ML-r2SCAN+rVV10 predicts that C9H15CoNO7P2 (Cc, no. 9) has a formation enthalpy of -0.66 eV atom⁻¹.